{"compound": "InNaGeSe4", "space_group": "#14", "method": "ML-r2SCAN+rVV10", "hole mass [m_e]": 1.2}
{"compound": "ZnPd5Zr6", "space_group": "#2", "method": "ML-r2SCAN meta-GGA", "formation energy [eV per atom]": -0.6}
{"compound": "MgSc4As4Se", "space_group": "#129", "method": "ML-r2SCAN+rVV10", "estimated band gap [eV]": 0.0}
{"compound": "BiLi3O4(10-1)", "space_group": "#13", "system": "from the bulk band edges", "method": "ML-HSE06 hybrid DFT", "ionization potential [eV]": 7.6}
{"compound": "In2Li2SeS3", "space_group": "#5", "system": "indium on the lithium site, in the growth that favours it most", "method": "ML-r2SCAN with HSE06 band edges", "remark": "further charges may be stable", "formation energy with Fermi level in mid gap [eV]": 0.1}
{"compound": "BaAu2P4(001) [Fddd]/silica(01-11) [P3221] interface", "method": "ML-r2SCAN+rVV10 with HSE06 band edges", "valence offset (film less substrate) [eV]": 4.3}
{"compound": "Ga3Co2O6N", "space_group": "#44", "method": "ML-r2SCAN meta-GGA", "mean lattice thermal conductivity with one isotope of each element at 300 K by the Boltzmann equation in r2SCAN [W/(m K)]": 35}
{"compound": "BiAlMnSc2", "space_group": "#129", "method": "ML-r2SCAN meta-GGA", "estimated band gap [eV]": 0.0}
{"compound": "Cr68Hf17W15 glass", "method": "ML-r2SCAN meta-GGA", "remark": "a learned potential made the glass; the modulus is about 15% above a fully relaxed glass's", "Young's modulus [GPa]": 117}
{"compound": "NiRbO2(201)", "space_group": "#12", "method": "ML-r2SCAN meta-GGA", "ionization potential [eV]": 3.3}
{"compound": "ZrCa2AsO6", "space_group": "#14", "method": "ML-HSE06 hybrid DFT", "estimated band gap [eV]": 1.0}
{"compound": "Li3SiSe3", "space_group": "#148", "method": "ML-r2SCANh", "formation energy [eV per atom]": -1.1}
{"compound": "Nb4Ca3Sb2Te6O12(10-10)", "space_group": "#162", "system": "from the bulk band edges", "method": "ML-r2SCAN meta-GGA", "ionization potential [eV]": 5.0}
{"compound": "potassium magnesium fluoride (110) [Pm-3m] on top of nickel antimonide (10-10) [P63/mmc], coincidence cell 2", "method": "ML-r2SCAN+rVV10", "remark": "this method failed a lab check", "work of separation [J/m²]": 0.4}
{"compound": "Ti2In5/aluminum nitride (000-1) interface", "method": "ML-r2SCAN with HSE06 band edges", "remark": "this method failed a lab check", "electron barrier [eV]": 2.3}
{"compound": "AlInScPr", "space_group": "#99", "method": "ML-r2SCAN meta-GGA", "plasma frequency [eV]": 3.2}